Estimated by a model fitted to DFT

At the ML-r2SCAN+rVV10 level, rock-salt LiF(100) on tetragonal BiOCl(001) shows a work of separation of 0.21 J/m².

According to ML-r2SCAN+rVV10, orthorhombic IrGe(001) on tetragonal W2B(101) has a work of separation of 4.25 J/m².

At the ML-r2SCAN+rVV10 level, Pmmn RuB2(100) on R-3m B6O(0001) (remark: this method failed a lab check: work of separation) shows a work of separation of 4.09 J/m².

According to ML-r2SCAN+rVV10, cubic FeNi3(110) on hexagonal WC(10-10) has a work of separation of 4.44 J/m².

At the ML-r2SCAN+rVV10 level, cubic Li3Sb(111) on TiSi2-type RuAl2(001) shows a work of separation of 1.15 J/m².

At the ML-r2SCAN+rVV10 level, cubic TbHg(100) on bcc W(111) shows a work of separation of 3.68 J/m².

At the ML-r2SCAN+rVV10 level, P6222 NbGe2(10-11) on I4/mmm MoSi2(101) shows a work of separation of 2.98 J/m².

According to ML-r2SCAN+rVV10, monoclinic NbSb2(20-1) on D03 Fe3Al(100) has a work of separation of 2.56 J/m².

According to ML-r2SCAN+rVV10, Fd-3m Bi2Ir2O7(111) on Cmcm FeAl6(001) has a work of separation of 3.33 J/m².

At the ML-r2SCAN+rVV10 level, hcp Tl(10-11) on orthorhombic NiSi(011) shows a work of separation of 1.43 J/m².

According to ML-r2SCAN+rVV10, cubic Mo3Si(111) on hexagonal Zr3Al3C5(0001) has a work of separation of 3.64 J/m².

At the ML-r2SCAN+rVV10 level, body-centered tetragonal In(101) on tetragonal TaP(001) shows a work of separation of 3.07 J/m².

According to ML-r2SCAN+rVV10, a Pb(111)/molybdite-type MoO3(100) stack (remark: this method failed a lab check: a work of adhesion's change between two substrates) has a work of separation of 0.67 J/m².

At the ML-r2SCAN+rVV10 level, orthorhombic CaZrO3(010) on trigonal SrMg2Bi2(0001) shows a work of separation of 1.26 J/m².

According to ML-r2SCAN+rVV10, tetragonal TiAlN2(001) [rock salt (100)] on tetragonal Pd4S(110) has a work of separation of 3.19 J/m².

At the ML-r2SCAN+rVV10 level, I-42d AgInSe2(101) on R-3c Fe2O3(01-12) shows a work of separation of 0.66 J/m².

According to ML-r2SCAN+rVV10, P6/mmm ZrB2(11-20) on P63mc InN(11-20) (remark: this method failed a lab check: work of separation) has a work of separation of 3.26 J/m².

According to ML-r2SCAN+rVV10, cubic TiRu(110) on orthorhombic Ru2Si(100) has a work of separation of 4.94 J/m².

At the ML-r2SCAN+rVV10 level, hexagonal Be(0001) on AlB2-type YSi2(11-20) shows a work of separation of 1.94 J/m².

According to ML-r2SCAN+rVV10, orthorhombic Rb2Se3(110) on trigonal Nd2O2Se(0001) has a work of separation of 0.62 J/m².

According to ML-r2SCAN+rVV10, Pm-3m FeNi3(110) on P-6m2 TaN(10-11) has a work of separation of 4.2 J/m².

At the ML-r2SCAN+rVV10 level, hexagonal Mg(10-11) on cubic SrMg(100) shows a work of separation of 1.34 J/m².

At the ML-r2SCAN+rVV10 level, orthorhombic Cu2SnTe3(010) on tetragonal CoPt(001) shows a work of separation of 2.18 J/m².

According to ML-r2SCAN+rVV10, P21212 Pd7Se4(110) on Pnma Ni3B(010) has a work of separation of 3.35 J/m².